Approximate values: calculated results with some random noise added.

For interstitial H neighboring a vacancy on the B sublattice (H_{i}–V_{B}) in hexagonal BN (remark: v_B can rearrange into a lower defect), the binding energy (positive if they attract) (v_B(-1) + H_i(+1) → v_B–H_i(0)) expected from approximate HSE06 is 3.64 eV.
Evaluating the transition level above valence band (+5/+1) for a Ge-on-Ga substitution neighboring a C-on-O substitution (Ge_{Ga}–C_{O}) in β-Ga2O3 (C2/m) (remark: C_O–Ge_Ga(+5) may not be converged; the host may rearrange around C_O–Ge_Ga(+5)) with approximate r²SCAN gives 0.97 eV.
The entry for interstitial H neighboring a Ti-on-Al substitution (H_{i}–Ti_{Al}) in α-Al2O3 records the approximate PBE0 transition level above valence band (+1/0) as about 4.52 eV.
For the conduction offset (film less substrate) of SiC(110) [F-43m]/tetragonal CuAlTe2(110), approximate r2SCAN+rVV10 with HSE06 band edges yields -0.99 eV.
At the approximate HSE06 level, the binding energy (positive if they attract) (between neutral defects) for a Li-on-Zn substitution neighboring a Hf-on-In substitution (Li_{Zn}–Hf_{In}) in monoclinic ZnGaInO4 (P2/m, alloy with ordered site occupancy) is about 3.22 eV.
We consider S on O's site in bixbyite In2O3 (Ia-3) (remark: the host may rearrange around S_O(+6); S_O(+6) may not be converged), for which the approximate HSE06 metastable transition level above valence band (+6/+5) is 1.88 eV.
The segregation energy per defect obtained with approximate r2SCAN (Ansatz, on a learned potential's structure, mesh ang: 32) for a (10-11) ruthenium grain boundary with one C atom in interstitial void 3 and one substituted on the loosely packed Ru site per 2-fold supercell is about 0.16 eV.
Density functional theory with approximate r2SCAN+rVV10 with HSE06 band edges puts the conduction offset (film less substrate) for F-43m BP(110) on F-43m CdSe(110) at about 1.46 eV.
The shift of the electron barrier obtained with approximate HSE06+SOC for an amorphous Ti0.50(Si,Ge)0.50 contact on Si0.5Ge0.5 (sample 4) with the Ge atom at site 2 of layer 1 (coordinated to 2 Ti, 2 Ge and 2 Si) replaced by B is 0.0 eV.
For C for Ge in plane 2 (site 3, with 1 Ge and 3 Si as neighbours) at a contact of amorphous Ti0.33(Si,Ge)0.67 on Si0.5Ge0.5, sample 1, we find the approximate r2SCAN (Ansatz, unrelaxed) segregation energy from the bulk to be 0.0 eV.
Here the lowest energy found relative to the nearest pair (charge -4, 4.49 Å apart) for C on O's site next to Ca on Hf's site in monoclinic HfO2 (P21/c) is given by approximate r²SCAN as about -0.78 eV.
